Values estimated by a neural network for materials that may not exist (not simulated directly):

W2MoIn3Sr4O15(102) surface [P2_1/c, No. 14] by ML-r2SCAN+U+rVV10 => specific surface energy 1.22 J m-2
Ba5OTe4 [R-3m], (10-17) surface by ML-r2SCAN+rVV10 => specific surface energy 0.45 J m-2
MgCdSi2P4 [I-4], (321) surface by ML-r2SCAN+rVV10 => specific surface energy 1.10 J m-2
TiNb5C3 [P31m], (10-10) surface by ML-r2SCAN => specific surface energy 2.79 J m-2